ML-r²SCAN+rVV10 gives glassy Sn0.54Zn0.35Zr0.05W0.06O1.71 (remark: a learned potential made the glass) a mean bond length of 2.039 Å. ML-r²SCAN+rVV10 predicts that glassy In0.55Te0.45O1.72 (remark: a learned potential made the glass) has a mean bond length of 2.087 Å. ML-DFT-r2SCAN gives glassy Si0.46B0.3Fe0.24 (remark: a learned potential made the glass) a mean bond length of 2.332 Å. ML-r²SCAN+rVV10 gives amorphous B61Si32Ga7 at 2.788 g/cm³ (remark: a learned potential made the glass) a mean bond length of 1.948 Å.